Machine-learning estimates, not calculations

Compound; Space group; Case; Functional; Result
α-Al2O3; -; Be on Al's site next to Cd on Al's site; surrogate HSE06; binding energy (positive if they attract) (Be_Al(+1) + Cd_Al(+1) → Be_Al–Cd_Al(+2)) 0.34 eV
wurtzite ZnO; -; one B atom in place of a host Zn atom immediately neighbouring Na occupying one Zn site; ML-estimated HSE06; E_B (neutral) 3.32 eV
monoclinic HfO2; -; K atom occupying a Hf site next to Se substituting for O; ML-estimated HSE06; binding energy (positive if they attract) (between neutral defects) 3.57 eV
monoclinic ZrO2; P21/c; N replacing an O atom next to a Co interstitial; ML-HSE06; binding energy (positive if they attract) (Fermi level at the host's own trapped hole's level) -2.01 eV